ML-DFT (r2SCAN) gives KRbGe4O9(12-30) (P63) a VBM depth below vacuum of 5.70 eV. ML-r²SCAN with hybrid band edges gives Ga2AsSb covered by La0.9Ca0.1O1.45 (remark: a learned potential made the glass; this method failed a lab check) a conduction band offset (insulator relative to the semiconductor) of 2.42 eV. ML-r²SCAN+rVV10 with HSE06 band edges gives Fe(110) on LiTaO3(11−20) (lithium niobate structure) an electron barrier height of 1.28 eV. ML-r²SCAN+rVV10 predicts that a-In0.82Al0.18O1.39N0.073 (remark: a learned potential made the glass) has a tensile modulus of 112 GPa. ML-r²SCAN+rVV10 predicts that the (0001) surface of Rb2In4O7 (P-31m) has a surface energy γ of 0.83 J m⁻². ML-DFT (r2SCAN) gives the (11-26) surface of Ba3IrO6 (R-3) (from the bulk band edges) a VBM depth below vacuum of 3.74 eV. ML-DFT (r2SCAN) predicts that LiBa2ReN4(10-1) (P21/m) has a surface energy γ of 0.62 J m⁻². ML-DFT (r2SCAN) predicts that KBaGdWO6 (F-43m) has a shear modulus of elasticity of 75 GPa. ML-DFT (r2SCAN) predicts that NbPt2(001) (Immm) has a WF of 5.26 eV. ML-HSE06 with spin–orbit coupling predicts that the interface of Al0.6875Ga0.3125As0.75P0.25 with GaAsSb (Sb content 25%) grown on InP(110) (remark: this method failed a lab check) has an E_v(first layer) - E_v(second layer) of -0.60 eV. ML-r²SCAN+rVV10 predicts that BaAgAsS4 (P63cm) (remark: without LO-TO splitting) has a highest phonon wavenumber at q = 0 (without LO–TO splitting) of 433 cm-1. ML-r²SCAN on a learned potential's paths predicts that Bi(i) diffusion in ScBiPO6 (R-3) (ion charge: 1, path: the easiest) has a migration energy ΔE_m of 1.01 eV. ML-r²SCAN+rVV10 gives tetragonal TaO2(100) on top of orthorhombic TiGe2(010) (remark: this method failed a lab check) an interfacial work of separation of 1.32 J m⁻². ML-r²SCAN+rVV10 gives WSe2 monolayer in contact with ZrN(100) a work of adhesion W_adh for rigid separation of 0.96 J m⁻². ML-DFT (r2SCAN) gives the (211) surface of Sn3SiSe4 (I-42m) a surface energy γ of 0.15 J m⁻². ML-r²SCAN+rVV10 predicts that rhombohedral RbErS2(0001) on top of rhombohedral InSe(0001) (remark: this method failed a lab check) has an interfacial work of separation of 0.22 J m⁻². ML-DFT (r2SCAN) gives GaNbO2 (P21/m) (remark: without LO-TO splitting) a highest phonon wavenumber at q = 0 (without LO–TO splitting) of 668 cm-1. ML-r²SCAN+rVV10 predicts that SnS monolayer in contact with In(001) has a work of adhesion W_adh for rigid separation of 0.47 J m⁻². ML-r²SCAN+rVV10 predicts that As2S (P21) has a m_h of 0.83 mₑ. ML-hybrid DFT (HSE06) predicts that amorphous 35.9Al2O3–43.8GeO2–16.4Ta2O5–3.9Y2O3 (mol%) (remark: a learned potential made the glass) has an estimated energy gap including band tails of 5.00 eV. ML-DFT (r2SCAN) gives Zr3BeO(130) (Cmcm) a surface energy γ of 1.79 J m⁻². ML-r²SCAN with HSE06 band edges gives Ti3Sb in contact with AlGaN2(000-1) (remark: this method failed a lab check) an electron barrier height of 1.13 eV. ML-DFT (r2SCAN) predicts that Na2Zn3SiP4 (C222) has a m_h of 0.59 mₑ. ML-DFT (r2SCAN) predicts that TaY4N5(010) (Immm) has a r²SCAN ΔE_ads(F) of -2.85 eV. ML-DFT (r2SCAN) predicts that CaTe4Ga (P-6m2) has a bulk elastic modulus of 31.1 GPa. ML-DFT (r2SCAN) predicts that LaNi4Si2 (P42/mnm) has a bulk elastic modulus of 153 GPa. an ML model of the study of a defect (r²SCAN, against HSE06's band edges) predicts that Lu on Si's site in Mg2SiO4 (Pnma) (remark: further charges may be stable) has a mid-gap defect formation energy in the most favourable chemical-potential limit of 2.20 eV. ML-r²SCAN+rVV10 predicts that Sr4AsSbCl2 (P21/c) has a m_h of 1.15 mₑ. ML-r²SCAN+rVV10 gives trigonal Ta2C(0001) on top of orthorhombic PbZrO3(011) (remark: this method failed a lab check) an interfacial work of separation of 2.47 J m⁻². ML-r²SCAN+rVV10 with HSE06 band edges gives F-43m AgI(100) on P63/m Si3N4(11-20), fit 3 an E_v(film) - E_v(substrate) of 1.35 eV. ML-DFT (r2SCAN) gives Li2BeGeS4(101) (C2221) a VBM depth below vacuum of 6.17 eV. ML-r²SCAN+rVV10 gives palmierite-type Ba3V2O8(0001) on top of tetragonal TiAl3(001) (remark: this method failed a lab check) an interfacial work of separation of 0.96 J m⁻².